Values estimated by a neural network for known or invented materials (not simulated directly):

hexagonal Ru (space group P6$_3$/mmc), Pt as a dilute alloying solute by ML-r2SCAN -> E$_{sol}$ relative to the pure solute element 0.10 eV
rhombohedral ordered CdSe$_{0.5}$S$_{0.5}$ (space group R3m), neutral sulfur-site vacancy, S-rich by ML-r2SCAN -> ΔE$_f$ 2.93 eV
tetragonal AlSnAsO$_4$ (space group P4$_2$/m), vacancy-mediated oxygen self-diffusion, ion charge: -2, path: the easiest by ML-HSE06 on a learned potential's paths -> diffusion barrier 0.84 eV
trigonal NiGaIO$_6$ (space group P$\bar{3}$1c) by ML-r2SCAN (remark: without LO-TO splitting) -> highest-frequency Γ mode without LO–TO splitting 731 cm^-1
cubic SiB$_4$CO$_6$ (space group F$\bar{4}$3m) by ML-r2SCAN -> static ε$_r$ 7.2
Pt$_2$Si/SiGe (001) by ML-r2SCAN -> interfacial energy γ 0.57 J/m2
ML MoSSe (Se side down) contacted by Mo (100) by ML-r2SCAN+rVV10 -> unrelaxed work of adhesion 1.99 J/m2
Sr9Zr3Sn4Ru6 (space group P41) by ML-r2SCAN -> predicted bandgap 0.00 eV